{"compound": "YMg6Ni10Bi2Ir", "space_group": "Pbam", "method": "ML-r2SCAN", "least unscreened plasma energy over polarisations [eV]": 2.24}
{"compound": "YScMnSi2Pt7", "space_group": "Amm2", "method": "ML-r2SCAN", "density [g/cm³]": 13.5}
{"compound": "MgRhBaCo", "space_group": "Pmmm", "method": "ML-r2SCAN", "Debye temperature [K]": 218}
{"compound": "K2Ag5BiSb2Cl2F14", "space_group": "P1", "method": "ML-r2SCAN", "largest longitudinal e [C/m²]": 0.44}
{"compound": "Ba6PdAg", "space_group": "R-3", "method": "ML-r2SCAN", "Debye temperature [K]": 115}
{"compound": "Cu2CdBaSe4", "space_group": "I-42m", "system": "Cu on Cd's site", "method": "ML-DD-RSH-CAM", "remark": "further charges may be stable", "transition level below conduction band (0/-1) [eV]": 0.84}
{"compound": "Cu2MnCr3S8", "space_group": "R-3m", "method": "ML-r2SCAN", "widest phonon gap [cm-1]": 6}
{"compound": "K2MgHfS4", "space_group": "P2", "method": "ML-r2SCAN", "estimated least direct gap slope with log volume [eV]": 1.71}
{"compound": "Y4SbPt3", "space_group": "Pm-3m", "method": "ML-r2SCAN", "interband ε2 (1.5 eV)": 11.8}
{"compound": "NaLi7P28", "space_group": "P1", "method": "ML-r2SCAN", "electron mass (along c) [m_e]": 1.04}
{"compound": "Nd3Sc3Si2Ge2Br2O16", "space_group": "P21/m", "system": "300 K", "method": "ML-r2SCAN", "median free path (heat carriers) [nm]": 23.9}
{"compound": "NiBiSe2", "space_group": "I-42m", "method": "ML-r²SCAN+rVV10 and r²SCAN", "largest thickness coupling k2 [%]": 5.53}
{"compound": "Ba4IrGa3", "space_group": "Pmm2", "method": "ML-r2SCAN", "density [g/cm³]": 5.96}
{"compound": "Ca2SnGa5", "space_group": "Cmcm", "method": "ML-r2SCAN", "highest plasma frequency [eV]": 3.79}
{"compound": "Sr2IrZn6", "space_group": "P-3m1", "method": "ML-r2SCAN", "universal anisotropy index": 1.65}
{"compound": "C6H12BrFO2", "space_group": "C2/m", "method": "ML-r²SCAN + spin-orbit coupling", "r2SCAN gap with the coupling [eV]": 5.17}